Machine-learning estimates, not calculations

{"compound": "monoclinic HfO2", "space_group": "P21/c", "system": "Nb on Hf's site next to interstitial Co", "method": "ML-HSE06", "remark": "shallow levels aren't counted", "(0/-) level relative to the valence band maximum [eV]": 4.54}
{"compound": "HfSiO4", "space_group": "I41/amd", "system": "Be_Si–Nb_Si pair", "method": "surrogate HSE06", "remark": "shallow levels aren't counted", "(0/-) level relative to the valence band maximum [eV]": 1.36}
{"compound": "InGaZnO4", "space_group": "P2/m", "system": "In_Zn–V_In pair, long-range-ordered alloy", "method": "ML-predicted HSE06", "remark": "shallow levels aren't counted", "(-/2-) level relative to the valence band maximum [eV]": 1.23}
{"compound": "BN", "space_group": "F-43m", "system": "Al on B's site next to Cd on B's site", "method": "ML-predicted HSE06", "remark": "shallow levels aren't counted", "(+/0) level relative to the valence band maximum [eV]": 0.4}
{"compound": "diamond cubic Si", "space_group": "Fd-3m", "system": "C_Si–Zr_Si pair", "method": "ML-estimated HSE06", "pairing energy (EF at the VBM, positive if bound) [eV]": 0.66}
{"compound": "beta-Si3N4", "space_group": "P63/m", "system": "In on Si's site next to interstitial Li", "method": "surrogate HSE06", "pairing energy ((In_Si-Li_i)^2- formed from In_Si^- + Li_i^-, positive if bound) [eV]": 0.13}
{"compound": "monoclinic ZrO2", "space_group": "P21/c", "system": "Be_Zr–Be_Zr pair", "method": "surrogate HSE06", "pairing energy ((Be_Zr-Be_Zr)^2- formed from Be_Zr^2- + Be_Zr^0, positive if bound) [eV]": 1.17}
{"compound": "anatase TiO2", "system": "Sc_Ti–Si_O pair", "method": "ML-estimated HSE06", "pairing energy ((Sc_Ti-Si_O)^3- formed from Sc_Ti^- + Si_O^2-, positive if bound) [eV]": -0.35}